Estimates for ideal, clean interfaces

| Formula | Method | Remark | Work of separation W_sep [J/m2] |
|---|---|---|---|
| tetragonal Mo5Si3 (100)/cubic K2SnCl6 (100) stack | estimated r2SCAN+rVV10 | this method failed a lab check: work of separation | 1.24 |
| Sb (0001) on top of CaMoO4 (112) | estimated r2SCAN+rVV10 | this method failed a lab check: a work of adhesion's change between two substrates | 0.3 |
| hexagonal Mo2GaC (0001)/orthorhombic HfSi2 (010) stack | estimated r2SCAN+rVV10 | - | 5.22 |
| C15 HfMo2 (111)/tetragonal TiGa3 (101) stack | estimated r2SCAN+rVV10 | - | 4.34 |
| CsCl-type TmTl (111)/tetragonal Hf3Te2 (001) stack | estimated r2SCAN+rVV10 | - | 1.04 |
| orthorhombic ZrSi (001)/palmierite-type Ba3P2O8 (0001) stack | estimated r2SCAN+rVV10 | this method failed a lab check: work of separation | 0.87 |
| L12 CuAu3 (100)/rock-salt HoS (100) stack | estimated r2SCAN+rVV10 | - | 2.04 |
| fluorite-type PtIn2 (111)/rhombohedral Sr2NI (10-14) stack | estimated r2SCAN+rVV10 | this method failed a lab check: work of separation | 0.86 |